compound	functional	remark	electron barrier from the first layer into the second [eV]
Y0.5Bi0.5ScO3/BaHf0.25Ti0.75O3 heterojunction on SrZr0.75Sn0.25O3(001)	an ML model of a dielectric-dependent hybrid with spin–orbit coupling	this method failed a lab check	-1.4
PbTiO3/LaScO3 heterojunction on BaZr0.75Ti0.25O3(001)	an ML model of a dielectric-dependent hybrid with spin–orbit coupling	this method failed a lab check	2.8
KTa0.5Nb0.5O3/PbTiO3 heterojunction on SrTiO3(001)	an ML model of a dielectric-dependent hybrid with spin–orbit coupling	this method failed a lab check	0.3
β-Al0.25In0.5Ga1.25O3/β-(Al0.75Ga0.25)2O3 heterojunction on β-AlIn0.5Ga0.5O3(001)	an ML model of a dielectric-dependent hybrid with spin–orbit coupling	this method failed a lab check	1.3
BaSnO3/LaYO3 on AgNbO3(001)	an ML model of a dielectric-dependent hybrid with spin–orbit coupling	this method failed a lab check	3.9
β-AlGaO3/β-In0.25Ga1.75O3 on β-Al0.75In0.25GaO3(010)	an ML model of a dielectric-dependent hybrid with spin–orbit coupling	this method failed a lab check	-1.3
La0.5Bi0.5Ga0.75Sc0.25O3/CaSnO3 heterojunction on SrTiO3(001)	an ML model of a dielectric-dependent hybrid with spin–orbit coupling	this method failed a lab check	-0.4
SrSnO3/SrZr0.75Hf0.25O3 on Ba0.5Ca0.5HfO3(001)	an ML model of a dielectric-dependent hybrid with spin–orbit coupling	this method failed a lab check	2.0
Ba0.5Ca0.5Sn0.5Ti0.5O3/BaGeO3 heterojunction on La0.5Y0.5ScO3(001)	an ML model of a dielectric-dependent hybrid with spin–orbit coupling	this method failed a lab check	-2.7
β-Al1.5Ga0.5O3/β-Al0.75In0.25GaO3 on β-Ga2O3(001)	an ML model of a dielectric-dependent hybrid with spin–orbit coupling	this method failed a lab check	-0.8
YInO3/Ba0.5Sr0.5Zr0.25Ti0.75O3 heterojunction on SrTiO3(001)	an ML model of a dielectric-dependent hybrid with spin–orbit coupling	this method failed a lab check	-1.5
SrGeO3/Sr0.5Pb0.5SnO3 heterojunction on BaSnO3(001)	an ML model of a dielectric-dependent hybrid with spin–orbit coupling	this method failed a lab check	1.4
PbSn0.5Ti0.5O3/PbSnO3 on CaTiO3(001)	an ML model of a dielectric-dependent hybrid with spin–orbit coupling	this method failed a lab check	-0.2
AgSbO3/PbHfO3 heterojunction on LaAlO3(001)	an ML model of a dielectric-dependent hybrid with spin–orbit coupling	this method failed a lab check	2.3
KNbO3/BaTi0.25Ge0.75O3 heterojunction on LaScO3(001)	an ML model of a dielectric-dependent hybrid with spin–orbit coupling	this method failed a lab check	0.2
SrZrO3/La0.5Bi0.5Al0.25Sc0.75O3 heterojunction on YLuO3(001)	an ML model of a dielectric-dependent hybrid with spin–orbit coupling	this method failed a lab check	-1.0
β-Lu2O3/β-Al0.25Ga1.75O3 on β-Ga2O3(010)	an ML model of a dielectric-dependent hybrid with spin–orbit coupling	this method failed a lab check	-1.4
β-(In0.25Ga0.75)2O3/β-Al1.25In0.5Ga0.25O3 heterojunction on β-In0.25Ga1.75O3(−201)	an ML model of a dielectric-dependent hybrid with spin–orbit coupling	this method failed a lab check	0.8
β-Al1.25Ga0.75O3/β-Al1.25In0.5Ga0.25O3 on β-Ga2O3(−201)	an ML model of a dielectric-dependent hybrid with spin–orbit coupling	this method failed a lab check	-0.4
Ba0.5Sr0.5Sn0.25Ge0.75O3/SrTiO3 heterojunction on CaZr0.5Ge0.5O3(001)	an ML model of a dielectric-dependent hybrid with spin–orbit coupling	this method failed a lab check	1.5
Na0.5Ag0.5TaO3/K0.5Ag0.5Ta0.5Nb0.5O3 heterojunction on YInO3(001)	an ML model of a dielectric-dependent hybrid with spin–orbit coupling	this method failed a lab check	-0.6
LaInO3/CaZrO3 heterojunction on BiYO3(001)	an ML model of a dielectric-dependent hybrid with spin–orbit coupling	this method failed a lab check	0.6
PbTiO3/SrTi0.75Ge0.25O3 heterojunction on Ba0.5Pb0.5Hf0.25Sn0.75O3(001)	an ML model of a dielectric-dependent hybrid with spin–orbit coupling	this method failed a lab check	0.2
Sr0.5Ca0.5Zr0.25Ti0.75O3/KTaO3 heterojunction on PbHfO3(001)	an ML model of a dielectric-dependent hybrid with spin–orbit coupling	this method failed a lab check	-0.1
SrHf0.5Sn0.5O3/LaScO3 on Sr0.5Pb0.5Sn0.5Ti0.5O3(001)	an ML model of a dielectric-dependent hybrid with spin–orbit coupling	this method failed a lab check	0.0
β-(Al0.75Ga0.25)2O3/β-Al0.25In0.25Ga1.5O3 heterojunction on β-Ga2O3(010)	an ML model of a dielectric-dependent hybrid with spin–orbit coupling	this method failed a lab check	-1.5
SrSnO3/BiLuO3 heterojunction on PbSnO3(001)	an ML model of a dielectric-dependent hybrid with spin–orbit coupling	this method failed a lab check	1.1
LaAl0.25Lu0.75O3/BiAl0.25Sc0.75O3 on NaTaO3(001)	an ML model of a dielectric-dependent hybrid with spin–orbit coupling	this method failed a lab check	-2.6
β-(Al0.625Ga0.375)2O3/β-Ga2O3 heterojunction on β-AlIn0.5Ga0.5O3(010)	an ML model of a dielectric-dependent hybrid with spin–orbit coupling	this method failed a lab check	-1.2
Sr0.5Pb0.5SnO3/Ba0.5Sr0.5ZrO3 heterojunction on Ba0.5Pb0.5Hf0.75Sn0.25O3(001)	an ML model of a dielectric-dependent hybrid with spin–orbit coupling	this method failed a lab check	1.6
SrHfO3/KNbO3 on SrHf0.25Ti0.75O3(001)	an ML model of a dielectric-dependent hybrid with spin–orbit coupling	this method failed a lab check	-3.1
BiAlO3/KTaO3 on LaAlO3(001)	an ML model of a dielectric-dependent hybrid with spin–orbit coupling	this method failed a lab check	0.0